Estimated by a model fitted to DFT

ML-estimated HSE06 run on HfO2 (Pca21), Zr on Hf's site next to interstitial Mn finished: binding energy Eb (neutral defects, positive = bound) = 0.09 eV
ML-estimated HSE06 run on 4H-SiC (P63mc), interstitial Si next to interstitial vanadium (V, which isn't a vacancy) finished: binding energy Eb (Si_{i}^{0} + vanadium_{i}^{+} → (Si_{i}–vanadium_{i})^{+}, positive = bound) = 2.77 eV
ML-HSE06 run on wurtzite AlN (P63mc), Ta on Al's site next to interstitial Mn finished: binding energy Eb (neutral defects, positive = bound) = 1.17 eV
surrogate HSE06 run on hexagonal GaN, substitutional Fe on the Ga site paired with substitutional Mo on the Ga site (FeGa–MoGa) finished: binding energy Eb (Fe_{Ga}^{-} + Mo_{Ga}^{0} → (Fe_{Ga}–Mo_{Ga})^{-}, positive = bound) = 0.29 eV
ML-predicted HSE06 run on molybdenite (MoS2) (P6_3/mmc, no. 194), substitutional Ta on the Mo site paired with substitutional Ti on the Mo site (TaMo–TiMo) finished: binding energy Eb (Fermi energy at the conduction band edge, positive = bound) = -1.01 eV